## CdInPS (R3m), H interstitial
ML-DFT-HSE06 results
remark: further charges may be stable
donor level (+1/0) above Ev: 1.57 eV

## non-crystalline Zr0.63Hf0.31La0.06O0.79N0.79
ML-DFT-r2SCAN results
remark: a learned potential made the glass
static relative permittivity εr: 28.1

## non-crystalline Si0.46Zr0.46Hf0.08O1.43N0.38
ML-r²SCAN+rVV10 results
remark: a learned potential made the glass
E: 119 GPa

## arsenopyrite-type FeSbS
ML-r²SCAN+rVV10 results
electron effective mass: 3.2 mₑ

## PdBiS2 (Pca2_1)
ML-DFT-r2SCAN results
estimated E_gap: 0.00 eV

## Ti6Al2Fe9B8 (C2/m)
ML-DFT-r2SCAN results
bulk resistivity at room temperature: 64 uOhm cm

## CsLiThO3 (Cmcm)
ML-DFT-r2SCAN results
electron effective mass: 0.64 mₑ

## GeGa4O7 (P2/c)
ML-DFT-r2SCAN results
ΔEf: -1.89 eV atom⁻¹